# Learned estimates of DFT results (not simulated directly)

Ir (111)/corundum-type Ga₂O₃ (011̄2) interface
functional: ML-r²SCAN+rVV10 with HSE06 band edges
electron barrier: 1.70 eV

CuZn (110)/Na₂O (110) interface
functional: ML-r²SCAN+rVV10 with HSE06 band edges
electron barrier: 0.77 eV

K (110)/KBr (001) interface
functional: ML-r²SCAN+rVV10 with HSE06 band edges
electron barrier: 0.58 eV

Tl(0001) on HfO2(001) (baddeleyite structure)
functional: ML-r²SCAN+rVV10 with HSE06 band edges
electron barrier: 1.36 eV

TiAl (101)/rutile-type GeO₂ (100) interface
functional: ML-r²SCAN+rVV10 with HSE06 band edges
electron barrier: 0.04 eV

Ir (111)/K-terminated KMgF₃ (001) interface
functional: ML-r²SCAN+rVV10 with HSE06 band edges
electron barrier: 6.16 eV

NiAl(110) on ZnTiO3(10−14) (ilmenite structure)
functional: ML-r²SCAN+rVV10 with HSE06 band edges
electron barrier: 1.16 eV

Fe (110)/Ta₂O₅ (111) interface
functional: ML-r²SCAN+rVV10 with HSE06 band edges
electron barrier: 0.91 eV

CuZn(110) on LaPO4(010) (monazite structure)
functional: ML-r²SCAN+rVV10 with HSE06 band edges
electron barrier: 3.58 eV

Al (001)/SrMoO₄ (112) interface
functional: ML-r²SCAN+rVV10 with HSE06 band edges
electron barrier: 0.62 eV

Pd(001) on K-ended KMgF3(001) (cubic perovskite structure)
functional: ML-r²SCAN+rVV10 with HSE06 band edges
electron barrier: 5.69 eV

Pb (111)/BaWO₄ (101) interface
functional: ML-r²SCAN+rVV10 with HSE06 band edges
electron barrier: 2.71 eV

Al (001)/α-cristobalite-type SiO₂ (111) interface
functional: ML-r²SCAN+rVV10 with HSE06 band edges
electron barrier: 4.20 eV

Al₃Sc (111)/Sr₂TiO₄ (001) interface
functional: ML-r²SCAN+rVV10 with HSE06 band edges
electron barrier: -0.09 eV

CuAu (101)/LiTaO₃ (101̄0) interface
functional: ML-r²SCAN+rVV10 with HSE06 band edges
electron barrier: 1.71 eV

Na (110)/CaWO₄ (001) interface
functional: ML-r²SCAN+rVV10 with HSE06 band edges
electron barrier: 0.43 eV

CuPd(110) on BaWO4(001) (scheelite structure)
functional: ML-r²SCAN+rVV10 with HSE06 band edges
electron barrier: 2.40 eV

Pb (111)/BeAl₂O₄ (101) interface
functional: ML-r²SCAN+rVV10 with HSE06 band edges
electron barrier: 4.52 eV

Pd (001)/SnO (001) interface
functional: ML-r²SCAN+rVV10 with HSE06 band edges
electron barrier: 0.01 eV

Cu(111) on MgO(001) (rock salt structure)
functional: ML-r²SCAN+rVV10 with HSE06 band edges
electron barrier: 3.74 eV

Ir (111)/BeO (112̄0) interface
functional: ML-r²SCAN+rVV10 with HSE06 band edges
electron barrier: 5.76 eV

Na (110)/AlF₃ (101̄0) interface
functional: ML-r²SCAN+rVV10 with HSE06 band edges
electron barrier: 1.83 eV

Pb (111)/LaAlO₃ (101̄0) interface
functional: ML-r²SCAN+rVV10 with HSE06 band edges
electron barrier: 1.59 eV

Co (0001)/SnO₂ (100) interface
functional: ML-r²SCAN+rVV10 with HSE06 band edges
electron barrier: -0.24 eV